Estimates, from a fitted model

ML-estimated formation enthalpy [eV per atom]
N2Cu, 0.54
Ag1 Ge1 Nd1 (P63mc), -0.68
Br1 Li1 O3, -0.74
Er6 Mo10 O39, -2.6
La5 Sn3, -0.79
NdMn4, -0.09
ZrN0.224O0.336, -1.9
Ba2 Cu11, -0.03
Mg3SbBr3, -1.3
C3 Ru1, 0.36
B1 Pt8, -0.06
Ge2 Hg1 O5, -1.6
Dy2MoWO7, -2.9
Cs4GeO4, -1.9
O4 Sn1 Zr1 (I41/amd), -2.9
Dy3 Ga11, -0.50
H2 O5 Si1 Sr2, -2.7
O13 Se6 Zn1, -0.9
AgTa0.32Nb0.68O3 (Pbcm), -2.1
Se3Pt, -0.31
RbMg (I41/acd), 0.05
Ni14.778Pd1.642Si4, -0.39
La3 Mn1 O8, -3.0
Gd5Ni4, -0.33